# Output of a DFT surrogate for materials that may not exist

[ML-hybrid DFT (HSE06)] AgBaO₇P₂Rb in P2₁/c: estimated Eg = 4.7 eV
[ML-DFT (r2SCAN)] GdNaO₁₂P₄ in P2₁/c: estimated Eg = 5.0 eV
[ML-r²SCAN with hybrid band edges] Ga₀.₅Er₀.₅O₁.₀₉N₀.₂₇ gate dielectric on GaN (remark: a learned potential made the glass; this method failed a lab check; 4f levels left out): conduction band offset (Ga₀.₅Er₀.₅O₁.₀₉N₀.₂₇ relative to GaN) = 0.8 eV
[ML-DFT (r2SCAN)] OsZr on amorphous HfO2 (remark: a learned potential made the glass; this method failed a lab check): effective workfunction Φ_eff = 3.6 eV